Surrogate-model predictions for possibly hypothetical materials

amorphous Mg26.1Y8.7Ge8.7O56.5 was studied in ML-r²SCAN (remark: a learned potential made the glass), where its formation energy equals -2.86 eV/atom.
Within ML-r²SCAN, HoNi2Si3 in I4/mmm (remark: 4f levels left out) is found to have a predicted band gap of 0.00 eV.
BaCuPd2Se2O10 in P-1 (for T = 300 K) was studied in ML-r²SCAN+U, where its isotopically pure lattice thermal conductivity equals 2.26 W/(m K).
The (0001) surface of BiSn2S4 in R-3m was studied in ML-r²SCAN+rVV10, where its surface energy equals 0.15 J/m2.
HfRhCuZn in I-4m2 was studied in ML-r²SCAN, where its plasma frequency equals 2.23 eV.
Within ML-r²SCAN+rVV10, amorphous Sn18.6Zn7.3Si5.9In4.8O63.4 (remark: a learned potential made the glass) is found to have a Young's modulus of 109 GPa.
P-3m1 PtSe2(0001) on P-3m1 ZnI2(0001) was studied in ML-r²SCAN+rVV10 with HSE06 band edges (remark: this method failed a lab check), where its electron barrier equals 1.31 eV.
Within ML-HSE06 + spin-orbit coupling, the CdxMg1−xSe (x = 0.0625)/In0.5Al0.25Ga0.25P interface (substrate: InP(110)) (remark: this method failed a lab check) is found to have an electron barrier from the first layer into the second of -0.41 eV.
CdCo2SbI3 in I-4 was studied in ML-HSE, where its predicted band gap equals 1.76 eV.
C22H36N6CrO2S4 in P-1 was studied in ML-HSE, where its predicted band gap equals 2.52 eV.
a WIr3/6H-SiC(0001) Schottky contact was studied in ML-r²SCAN with HSE06 band edges (remark: this method failed a lab check), where its electron barrier equals 1.79 eV.
Within ML-r²SCAN, Li4CaW3O12 in Pnma is found to have an electron effective mass of 3.8 m_e.